Machine-learning estimates for possibly hypothetical materials

Calculations on an AlSi/a-ZrO2 gate stack with ML-r2SCAN (remark: a learned potential made the glass) yield a work of separation W_sep without relaxation of 2.43 J m-2. Calculations on a crystalline MgWN2/a-ZrO2 gate stack with ML-r2SCAN (remark: a learned potential made the glass) yield a work of separation W_sep without relaxation of 2.54 J m-2.